These calculated values have been blurred a little, so none is exact

crystal	space group	case	method	binding energy ((In(Cd)–P(Te))⁰ formed from In(Cd)¹⁺ + P(Te)¹⁻, positive if bound) [eV]
zinc-blende CdTe	F-43m, cubic	P(Te)-In(Cd) associate	approximate HSE06	0.95